Values estimated by a neural network for known or invented materials:

ML-DFT-r2SCAN gives hexagonal La₃Y₂Pb₃ (P6₃/mcm) a largest principal plasma frequency of 1.91 eV. ML-r2SCAN+U predicts that MgMn4O5 (C2221) has a highest magnetic moment on any atom of 4.2 μ_B. ML-r2SCAN+rVV10 and r2SCAN gives monoclinic KTaW₅S₁₂ (Pm) a total infrared intensity of 348 km/mol. ML-r2SCAN+rVV10 gives face-centered cubic Au(100)/hexagonal Nb₂AlC(0001) a ΔΦ (Au relative to Nb₂AlC) of 0.29 eV. ML-DFT-r2SCAN gives monoclinic trimagnesium dinitride (C2/m) (for T = 300 K) a specific-heat-weighted anharmonic phonon linewidth in percent of frequency of 2.32. ML-r2SCAN with HSE06 band edges predicts that a magnesium-for-tellurium substitution in orthorhombic iron ditelluride (Pnnm) (growth conditions most conducive to defect formation) (remark: further charges may be stable) has a defect formation energy ΔH_D,q (q = -1, E_F = E_V) of 2.83 eV. ML-r2SCAN+rVV10 gives cubic ordered Mg₀.₇₅Zn₀.₂₅Se (P4̄3m) an estimated band gap volume deformation potential of -4.21 eV. ML-DFT-r2SCAN predicts that BaMg2(PO4)2 (R-3) has an ab-plane hole mass of 3.3 m₀. ML-r2SCAN+rVV10 gives Pt2IrTe6 (P-31m) an atomisation energy per atom including spin-orbit effects of 3.87 eV atom⁻¹. ML-DFT-r2SCAN gives trigonal Ca₂Ti₂Zn₈Ge₉ (P3̄m1) a R at λ = 633 nm of 52.1 %. ML-DFT-r2SCAN predicts that BaY8 (I4/mmm) has an rms Fermi velocity ⟨v_F²⟩^(1/2) of 2.13 ×10⁵ m/s. ML-r2SCAN+rVV10 with HSE06 band edges gives hexagonal YGa₂(101̄1) on a cubic CaS(100) substrate (remark: this method failed a lab check) a hole Schottky barrier of 2.49 eV. ML-DFT-r2SCAN gives tetragonal Ti₂CrPd₉ (P4/mmm) a C66 of 112.6 GPa. ML-r2SCAN+U gives monoclinic K₂ThF₆ (Pm) (for T = 300 K) a four-phonon percentage of the total scattering rate of heat-carrying phonons of 16.3. ML-r2SCAN+rVV10 with HSE06 band edges predicts that an arsenic-for-selenium substitution in orthorhombic tin(II) selenide (Pnma) (growth conditions most conducive to defect formation) (remark: further charges may be stable) has a defect formation energy ΔH_D,q (q = +1, E_F = E_V) of 1.17 eV. ML-r2SCAN+rVV10 gives amorphous Si₀.₆₅Al₀.₁₉Ca₀.₁₆O₀.₇₆₆N₀.₆₅₃ (remark: a learned potential made the glass) an average cation coordination of 4.40. ML-DFT-HSE06 predicts that rhombohedral BaCo₂SnO₆ (R3) has a birefringence magnitude of 0.226. ML-r2SCAN+U predicts that Ag2FeCl5 (Immm) has an estimated logarithmic volume derivative of the minimum direct bandgap of 1.15 eV. ML-r2SCAN+rVV10 predicts that monoclinic PtCaOS₂ (C2/m) (for T = 300 K) has a κ-weighted median phonon relaxation time of 13.1 ps. ML-DD-RSH-CAM predicts that Tm on Mg's site in MgSeO4 (Pnma) (remark: further charges may be stable; 4f levels left out) has an acceptor level (1−/0) below E_c of 2.43 eV. ML-DFT-r2SCAN predicts that Dy3Cr7Ni22Sn3Ir7 (P-4m2) has an optical absorption per unit volume of a small spherical particle in water between 700 and 1350 nm of 3.75 μm²/μm³. ML-r2SCAN+rVV10 predicts that HfNBr (Pmmn) has a C12 of 57 GPa. ML-DFT-r2SCAN predicts that monoclinic Mg₃U₁₂CoRu₂ (C2/c) has a magnon band width of 141 meV. ML-DFT-r2SCAN gives monoclinic Sn₆Mg₅ (C2/m) an imaginary dielectric function ε_2 (interband only) at 1.25 eV of 35.4.